Estimates, from a fitted model

Columns: ML-estimated bulk modulus [GPa]; ML-estimated energy of formation [eV/atom]; ML-estimated volume per atom [Å^3]
C2F8Mg, 17.7 -2.44 12.76
Ge3Sb4, 42.0 0.03 27.7
Ba0.92Ni4Sb4.71Sn7.29, 84 -0.33 22.9
GaAl2, 73 -0.04 17.22
Br2CoO10Si2, 41.4 -1.22 14.09
Cd0.4Hg0.6I2, 13.9 -0.47 40.2
KH3I4, 8.6 -0.52 32.4
Co0.01EuGe3Ni0.99 (I4mm), 79 -0.56 18.66